Properties predicted by machine learning for possibly hypothetical materials (not simulated directly).

Compound & Space group & Method & Remark & Result \\
\hline
GeC & #58 & an ML model of a calculation of effective masses (r2SCAN on HSE06's structure, without spin-orbit coupling) & - & average hole effective mass 0.71 mₑ \\
amorphous Ni78B17P5 & - & ML-DFT-r2SCAN & a learned potential made the glass & formation energy E_f -0.11 eV per atom \\